Estimated by a model fitted to DFT

* rocksalt MgO, pair made of a beryllium dopant on a magnesium site and a niobium dopant on a magnesium site: ML-predicted hybrid DFT (HSE06) (remark: shallow levels aren't counted) double donor level (1+/2+) above E$_{v}$ 3.71 eV
* tetragonal O$_{3}$SrTi, interstitial nickel diffusion, neutral: estimated hybrid DFT (HSE06) migration barrier 1.29 eV
* 4H-CSi, pair made of a palladium dopant on a carbon site and a tantalum dopant on a carbon site: ML-estimated hybrid DFT (HSE06) complex binding energy (energy cost of separating the pair) for neutral pair from neutral constituents 1.78 eV
* alpha-quartz GeO$_{2}$, pair made of an arsenic dopant on an oxygen site and a titanium dopant on a germanium site: ML-estimated hybrid DFT (HSE06) (remark: shallow levels aren't counted) donor level (0/1+) above E$_{v}$ 2.71 eV